1. NaBa$_{3}$Os$_{2}$O$_{9}$ (space group P6$_{3}$/mmc): ML-HSE06 hybrid DFT estimated band gap 0.57 eV
2. Y$_{2}$GeTaN$_{5}$ (space group F$\bar{4}$3m): ML-HSE06 hybrid DFT estimated band gap 1.06 eV
3. LaAg$_{2}$PO$_{4}$ (space group I222): ML-HSE06 hybrid DFT estimated band gap 1.15 eV
4. BiPtVO6 (space group C2/c): ML-HSE06 hybrid DFT estimated band gap 1.55 eV
5. SrPdGeO$_{5}$ (space group P2$_{1}$): ML-HSE06 hybrid DFT estimated band gap 1.90 eV
6. As2Si3Se9 (space group P21/c): ML-HSE06 hybrid DFT estimated band gap 2.45 eV
7. RbK2OI (space group P4/mmm): ML-HSE06 hybrid DFT estimated band gap 1.90 eV
8. LuAsS$_{3}$ (space group P2$_{1}$/c): ML-GW (G0W0 from r²SCAN) estimated band gap 2.77 eV
9. (BF3)(PF3) (space group P21): ML-HSE06 hybrid DFT estimated band gap 7.49 eV
10. BiIn$_{2}$S$_{4}$ (space group Imma): ML-HSE06 with spin-orbit coupling estimated band gap 0.00 eV
11. LiSr2GaAs2F2 (space group P-4m2): ML-HSE06 hybrid DFT estimated band gap 1.70 eV
12. CsK2At3 (space group P-3m1): ML-G0W0 with spin-orbit coupling estimated band gap 4.90 eV
13. Mg$_{2}$GaAgTeS$_{3}$ (space group P$\bar{1}$): ML-HSE06 hybrid DFT estimated band gap 2.56 eV
14. calcium silicon nitride (space group P2$_{1}$2$_{1}$2$_{1}$): ML-HSE06 hybrid DFT estimated band gap 4.91 eV
15. (GeSeF$_{4}$)(Ge$_{2}$F$_{4}$)$_{5}$ (space group P1): ML-HSE06 hybrid DFT estimated band gap 4.58 eV
16. Sn2Br3F5 (space group P-1): ML-HSE06 hybrid DFT estimated band gap 3.12 eV
17. Cd10Cu16I21Br15 (space group P42/mcm): ML-HSE06 hybrid DFT estimated band gap 2.22 eV
18. CaS$_{3}$O$_{9}$ (space group P2/c): ML-HSE06 hybrid DFT estimated band gap 5.04 eV
19. Tm$_{3}$ScS$_{6}$ (space group F222): ML-HSE06 hybrid DFT (remark: 4f levels left out) estimated band gap 2.48 eV
20. Ti$_{3}$V$_{3}$Ir$_{2}$ (space group P4/mmm): ML-HSE06 hybrid DFT estimated band gap 0.00 eV
21. LiHf(HF2)F4 (space group P-1): ML-HSEsol estimated band gap 9.74 eV
22. Ti$_{2}$NbAlB$_{8}$ (space group P6/mmm): ML-HSE06 hybrid DFT estimated band gap 0.00 eV
23. Mg$_{14}$NiMnO$_{16}$ (space group P$\bar{1}$): ML-HSE06 hybrid DFT estimated band gap 4.13 eV
24. PtGaSn (space group P4$_{2}$/mnm): ML-HSE06 with spin-orbit coupling estimated band gap 0.00 eV